Values estimated by a neural network for real and hypothetical materials.

[ML-r2SCAN+rVV10] Cs₃HF₂ (space group P1) (remark: without LO-TO splitting): top optical phonon = 582 cm-1